README: all listed values are machine-learned estimates of what the stated method would give and should not be cited as calculations or measurements. Some random noise has been added.

When the Ag interstitial at the interface between Zr5Si3 and Ge(110) (remark: an idealized interface) is treated with ML-r2SCAN, the segregation energy per atom (most stable interface position minus a position inside the semiconductor) is -2.1 eV.
With ML-r2SCAN, the segregation energy per dopant atom for In at a site normally held by Si placed at the ScSi-on-Si(111) interface (remark: an idealized interface) is -1.58 eV.
ML-r2SCAN | an interface between La5Si3 and Ge(111) containing an interstitial Pd atom (remark: an idealized interface) | interface segregation energy | -2.13 eV
Evaluating the interfacial segregation energy (energy at the preferred interface site, taking the semiconductor interior as zero) for Cl at an interstitial site at the junction of Sc and SiGe(110) (remark: an idealized interface) with ML-r2SCAN gives -4.8 eV.
In the ML-r2SCAN description of a single Sc interstitial where Pt2Si (ThH2 type) meets SiGe(001) (remark: an idealized interface), the interfacial segregation energy (energy at the preferred interface site, taking the semiconductor interior as zero) is about -2.20 eV.
With the ML-r2SCAN functional, the interface segregation energy (referenced to the dopant inside the semiconductor, negative if the best interface site attracts it) for Ga on the Si sublattice at the plane of contact between TaB2 and Si(001) (remark: an idealized interface) works out to -0.7 eV.
If ML-r2SCAN is used for Zn at a site normally held by Si at the buried interface of Pt2Si (ThH2 type)-covered Si(111) (remark: an idealized interface), the resulting segregation energy (minimum dopant energy over interface sites minus its energy within the semiconductor) is about -0.6 eV.
The ML-r2SCAN functional places the segregation energy (best interface site versus semiconductor bulk, negative values favour pile-up) for the Al_i defect in the interfacial region of Ti2Pd3/SiGe(001) (remark: an idealized interface) at -2.75 eV.
Using ML-r2SCAN, we find that the interfacial segregation energy for an interface between ScPt3 (relaxed from COD 1523300) and Si(111) containing interstitial Au (remark: an idealized interface) is about -1.98 eV.
The ML-r2SCAN data give the segregation energy (best interface site versus semiconductor bulk, negative values favour pile-up) for one S atom in an interstitial position at the Si(001) face beneath a layer of PdGa5 (relaxed from COD 1522867) (remark: an idealized interface) as -3.85 eV.
Checked the ML-r2SCAN energy of segregation (dopant at the optimal interface site minus dopant in the semiconductor) for an interstitial B atom at the interface between amorphous Y2O3 and Si(001) (remark: an idealized interface; a learned potential made the glass) and got -1.4 eV.
Estimated segregation energy (best interface site versus semiconductor bulk, negative values favour pile-up) for Mg at a site normally held by Ge at the buried interface of Ni3Ge (Cu3Au type)-covered Ge(111) (remark: an idealized interface) (ML-r2SCAN): -1.5 eV.
The short answer is that the ML-r2SCAN segregation energy (dopant energy at the best interface site minus that inside the semiconductor) for an interface between TiC and Ge(111) containing a substitutional Ga atom (remark: an idealized interface) is about -0.3 eV.
Entry for an extra Pd atom between lattice sites at the Ge(001) face beneath a layer of amorphous TiO2 (remark: an idealized interface; a learned potential made the glass): ML-r2SCAN minimum segregation energy (interface minus semiconductor interior, at the most favourable site) = -0.5 eV.
The predicted segregation energy per atom (most stable interface position minus a position inside the semiconductor) for a substitutional Se atom at the buried interface of amorphous PrYO3-covered Ge(001) (remark: an idealized interface; a learned potential made the glass), using ML-r2SCAN, is -3.30 eV.
For a substitutional B atom in the interfacial region of Y5Ge3 (Mn5Si3 type)/Si(111) (remark: an idealized interface), ML-r2SCAN gives the segregation energy (energy change on moving the dopant from inside the semiconductor to its most stable interface site) as about -1.1 eV.
The segregation energy obtained with ML-r2SCAN for LaSi2 on SiGe(110) with N on a host lattice site at the interface (remark: an idealized interface) is -4.0 eV.
Result for Sb on the Si sublattice at the interface that Si(110) forms with ZrC (remark: an idealized interface), ML-r2SCAN level, interfacial segregation energy: -1.2 eV.
